# A fitted model's guesses for known or invented materials

With ML-r²SCAN with HSE06 band edges, we obtain for a substitutional magnesium impurity at the gallium site in ordered Ga0.5Al0.5As [I-42d] (defect formation energy minimized over growth conditions) (remark: further charges may be stable) a defect formation energy with EF halfway between the VBM and CBM of 0.17 eV.
Calculations on amorphous Al87Ti9La4 oxide with ML-r²SCAN+rVV10 (remark: a learned potential made the glass) yield a mass density (ρ) of 3.45 g cm⁻³.
With ML-HSE06 with spin–orbit coupling, we obtain for the InAs1−xSbx (x = 0.4375)–In0.6875Ga0.3125As0.5625Sb0.4375 heterointerface grown on InAs(001) (remark: this method failed a lab check) a conduction band offset ΔEc (positive if lower in InAs0.5625Sb0.4375) of 0.03 eV.
With ML-r²SCAN+rVV10, we obtain for C8H8Al2N8 [P21/c] a formation energy from the elements of -0.15 eV atom⁻¹.